Surrogate-model predictions

formula; theory; remark; W_sep [J/m^2]
hexagonal Pt₂Ge(112̄1) covered by tetragonal Nb₅Ge₃(101); surrogate r²SCAN+rVV10; -; 3.84
orthorhombic Bi₂MoO₆(120) covered by orthorhombic Cu₃Sn(100); surrogate r²SCAN+rVV10; this method failed a lab check: work of separation; 0.88
rhombohedral IrF₃(011̄2) covered by cubic LuIr₂(110); surrogate r²SCAN+rVV10; this method failed a lab check: work of separation; 2.82
Pm-3m ScPt3(100) on P21/c LaTaO4(001); surrogate r²SCAN+rVV10; this method failed a lab check: work of separation; 1.41
P-6m2 WN(0001) on P63/mmc Zn(0001); surrogate r²SCAN+rVV10; -; 3.61
cubic AuZn(100) covered by cubic Ta(110); surrogate r²SCAN+rVV10; -; 3.62
rhombohedral CrI₃(0001) covered by cubic RuAl(100); surrogate r²SCAN+rVV10; this method failed a lab check: work of separation; 1.72
P-3m1 Co2AlSi2(0001) on F-43m GaP(111)B; surrogate r²SCAN+rVV10; this method failed a lab check: work of separation; 1.87
hexagonal Ru(101̄0) covered by hexagonal Tc(0001); surrogate r²SCAN+rVV10; -; 5.65
cubic Xe(111) covered by tetragonal Nb₅Te₄(110); surrogate r²SCAN+rVV10; this method failed a lab check: work of separation; 0.19
Fm-3m Ca(100) on P63/mmc CaIn2P2(10-12); surrogate r²SCAN+rVV10; this method failed a lab check: work of separation; 2.15
P63/mmc Ti3Al(10-10) on Fd-3m LaPt2(111); surrogate r²SCAN+rVV10; -; 3.44
W(100) (Im3̄m) covered by hexagonal ZrB₂(101̄1); surrogate r²SCAN+rVV10; -; 4.82
Fm-3m ScAs(100) on Fm-3m Ca(100); surrogate r²SCAN+rVV10; -; 1.33
hexagonal AuSn(101̄0) covered by monoclinic Pt₆Si₅(001); surrogate r²SCAN+rVV10; -; 1.84
orthorhombic TiSi(001) covered by cubic TaN(100); surrogate r²SCAN+rVV10; -; 2.62